Within ML-DFT (r2SCAN), Mo₂Rh₃Ir₃ in Pm, No. 6 is found to have a volume of 14.2 Å³ per atom.
Nb₃SI₇ in R-3m, No. 166 was studied in ML-r2SCAN+rVV10, where its electron density of states mass equals 2.9 m_e.